Learned estimates of DFT results for real and hypothetical materials

ML-HSE predicts that an In-on-N antisite in monoclinic InLa₂N₃ (space group C2/c) (remark: further charges may be stable) has a transition level above valence band (0/-1) of 1.81 eV.
ML-HSE predicts that a S-site vacancy in orthorhombic SiS₂ (space group Fdd2) (remark: further charges may be stable) has a transition level above valence band (0/-1) of 3.48 eV.
ML-HSE predicts that substitutional Sb on the Rb site in orthorhombic Zn₂Mg₂RbAs₂P (space group Cmmm) (remark: further charges may be stable) has a transition level above valence band (0/-1) of 1.27 eV.
ML-HSE predicts that Ba vacancy in Ba8H2As4O (space group I4/mmm) (remark: further charges may be stable) has a transition level above valence band (0/-1) of 0.07 eV.